# Learned estimates of DFT results (not simulated directly)

formula  symmetry  system  functional  remark  result
Li₂CdGeS₄  No. 121  -  ML-DFT-HSE06  -  estimated energy band gap 3.44 eV
BaSr3Mn4Al8O24  P1  -  ML-r²SCAN+U  -  E_f -2.95 eV/atom
Au₈Cu₂Ga  No. 12  -  ML-DFT-r2SCAN  -  Drude plasma frequency 6.82 eV
amorphous Ta53Y47 oxynitride with 11% N  -  -  ML-DFT-HSE06  a learned potential made the glass  estimated electronic band gap taking tail states into account 4.18 eV
ScTaO₄ (scandium tantalate)  No. 13  (111̄) face, from the bulk band edges  ML-r²SCAN+U  -  E_vac − E_VBM 7.79 eV
amorphous In52Sn26Zr22 oxide  -  -  ML-r²SCAN+rVV10  a learned potential made the glass  elastic modulus 117 GPa
FrNaAg2Po2  P2  -  ML-r²SCAN+rVV10  without LO-TO splitting  highest phonon wavenumber at q = 0 (without LO–TO splitting) 155 cm^-1
In₀.₀₆₂₅Al₀.₉₃₇₅As/In₀.₆₈₇₅Ga₀.₃₁₂₅P interface on GaAs(001)  -  -  ML-HSE06 + spin-orbit coupling  this method failed a lab check  conduction-band offset (In₀.₆₈₇₅Ga₀.₃₁₂₅P minus In₀.₀₆₂₅Al₀.₉₃₇₅As) -0.19 eV